ML-r²SCAN predicts that a film of YSb on H-terminated diamond(100) has an areal energy density of the interface of 1.33 J/m².
ML-r²SCAN+rVV10 predicts that a Be(0001)/Zr-terminated ZrB₂(0001) stack (remark: this method failed a lab check) has a work of interfacial separation per unit area of 4.22 J/m².
ML-r²SCAN predicts that a dilute Te solute in cubic Cd (space group No. 229) has a solution energy relative to the elemental solute of 0.21 eV.
ML-r²SCAN predicts that monoclinic Ba₃GeTeSe₄ (space group No. 9) has a r2SCAN electronic dielectric constant of 5.87.
ML-r²SCAN+rVV10 predicts that a-Si₀.₉₅Nb₀.₀₅O₀.₉₀₉N₀.₇₄₄ (remark: a learned potential made the glass) has a formation energy of -1.99 eV/atom.
ML-RPBE predicts that the (010) surface of As5Se4S4 (space group P-1) has an adsorption energy of atomic hydrogen at the GGA-RPBE level of 0.41 eV.
ML-HSE predicts that orthorhombic V₅Ga₃S₁₅ (space group No. 58) has a predicted Eg of 1.02 eV.
ML-r²SCAN predicts that triclinic La₂In₃Ag₂RuAu₄ (space group No. 1) has a compression modulus of 92 GPa.